Estimated by a model fitted to DFT

## Fm-3m ThO2(111)/R-3m Sr2NI(11-20)
estimated r²SCAN+rVV10 results
work of interfacial separation: 0.53 J/m2

## R-3c AlF3(01-12)/Fm-3m Rb2O(110)
estimated r²SCAN+rVV10 results
work of interfacial separation: 0.51 J/m2

## Fm-3m AcH2(110)/P6_3/mmc Be(0001)
estimated r²SCAN+rVV10 results
work of interfacial separation: 1.63 J/m2

## P6_3/mmc Ta2AlC(0001)/Im-3m Ra(100)
estimated r²SCAN+rVV10 results
work of interfacial separation: 1.5 J/m2

## Pmmn Cu3Al(001)/Cmcm Zr3AlN(021)
estimated r²SCAN+rVV10 results
work of interfacial separation: 3.36 J/m2

## P6_3/mmc Dy(10-10)/Cmcm ScGe(010)
estimated r²SCAN+rVV10 results
work of interfacial separation: 1.97 J/m2

## Pnma SrCaGe(001)/C2/c Nb2O5(100)
estimated r²SCAN+rVV10 results
work of interfacial separation: 1.13 J/m2

## C2/m TaSb2(001)/Pm-3m LaPd3(111)
estimated r²SCAN+rVV10 results
work of interfacial separation: 2.71 J/m2

## P-31m Ta2N(0001)/P-31c Ti3O(10-10)
estimated r²SCAN+rVV10 results
work of interfacial separation: 4.45 J/m2

## Pnma Pt2Ge3(100)/P6_3/mcm Ti5Si3(10-11)
estimated r²SCAN+rVV10 results
work of interfacial separation: 3.68 J/m2

## CuZn(110)/BeO(11−20)
estimated r²SCAN+rVV10 results
remark: this method failed a lab check: a work of adhesion's change between two substrates
work of separation (WoS): 0.53 J/m2

## Fm-3m ZrC(100)/Pnma NiSi(011)
estimated r²SCAN+rVV10 results
work of interfacial separation: 2.73 J/m2

## Pna21 BiInO3(110) on Fm-3m MgO(100)
estimated r²SCAN+rVV10 results
work of interfacial separation: 0.57 J/m2

## P4/mmm CuAu(110) on Pm-3m RuAl(100)
estimated r²SCAN+rVV10 results
work of interfacial separation: 3.63 J/m2

## P6_3/mmc Zn(0001)/I-42d AgAlSe2(101)
estimated r²SCAN+rVV10 results
remark: this method failed a lab check: work of separation
work of interfacial separation: 0.73 J/m2

## TiN(001)/SrO(110)
estimated r²SCAN+rVV10 results
remark: this method failed a lab check: a work of adhesion's change between two substrates
work of separation (WoS): 1.4 J/m2

## R-3 CaMgC2O6(10-11)/P2_1 Te2O5(001)
estimated r²SCAN+rVV10 results
work of interfacial separation: 0.55 J/m2

## P4/mmm TiAl(001)/R-3m CdCl2(0001)
estimated r²SCAN+rVV10 results
remark: this method failed a lab check: work of separation
work of interfacial separation: 2.05 J/m2

## I4/mcm Mo2B(001) on Pm-3m Ti3AlN(100)
estimated r²SCAN+rVV10 results
work of interfacial separation: 3.89 J/m2

## Fm-3m TiC(100) on Pbcm CaNb2O4(100)
estimated r²SCAN+rVV10 results
remark: this method failed a lab check: work of separation
work of interfacial separation: 1.63 J/m2

## Pbcn W2C(111)/Pnma NiSi(011)
estimated r²SCAN+rVV10 results
work of interfacial separation: 3.91 J/m2

## Pnma Co2Si(001)/Fdd2 Ba3P4(010)
estimated r²SCAN+rVV10 results
remark: this method failed a lab check: work of separation
work of interfacial separation: 1.58 J/m2

## Fm-3m PrH2(110)/P4/nmm AgLaOS(001)
estimated r²SCAN+rVV10 results
remark: this method failed a lab check: work of separation
work of interfacial separation: 1.8 J/m2

## Pnma Nb2C(100)/P4_2/mnm SnO2(100)
estimated r²SCAN+rVV10 results
remark: this method failed a lab check: work of separation
work of interfacial separation: 4.03 J/m2